Estimates for ideal, clean interfaces

## hexagonal MoC (10-10)/rhombohedral RbLuSe2 (11-20) stack
estimated r²SCAN+rVV10 results
remark: this method failed a lab check: work of separation
work of separation: 0.96 J/m²

## cubic Ni3Ge (100)/antifluorite Mg2Si (110) stack
estimated r²SCAN+rVV10 results
remark: this method failed a lab check: work of separation
work of separation: 3.74 J/m²

## pyrite-type CuS2 (110)/ZrSi2-type HfGe2 (021) stack
estimated r²SCAN+rVV10 results
work of separation: 1.39 J/m²

## tetragonal MnIr (101)/C15 LuIr2 (111) stack
estimated r²SCAN+rVV10 results
work of separation: 4.63 J/m²

## P63/mmc Ru(10-10) on P21/c La2Si2O7(001)
estimated r²SCAN+rVV10 results
remark: this method failed a lab check: work of separation
work of separation: 1.53 J/m²

## cubic HfRu (110)/hexagonal LiPd (10-10) stack
estimated r²SCAN+rVV10 results
work of separation: 3.76 J/m²

## P63/mmc Ti3SiC2(0001) on Fm-3m KCl(100)
estimated r²SCAN+rVV10 results
remark: this method failed a lab check: work of separation
work of separation: 0.21 J/m²

## anti-ThCr2Si2-type Gd2BiO2 (101)/cubic Xe (111) stack
estimated r²SCAN+rVV10 results
remark: this method failed a lab check: work of separation
work of separation: 0.2 J/m²

## cubic ScPd3 (111)/CsCl-type NdHg (111) stack
estimated r²SCAN+rVV10 results
work of separation: 2.8 J/m²

## cubic ZrRh3 (111)/tetragonal Ti2N (110) stack
estimated r²SCAN+rVV10 results
work of separation: 4.52 J/m²

## tetragonal Hf3Si2 (110)/cubic TiIr3 (111) stack
estimated r²SCAN+rVV10 results
work of separation: 5.17 J/m²

## Co (0001) in contact with Ti-ended TiB2 (0001)
estimated r²SCAN+rVV10 results
remark: this method has passed no lab check, and failed one on pairs that react
work of separation: 5.27 J/m²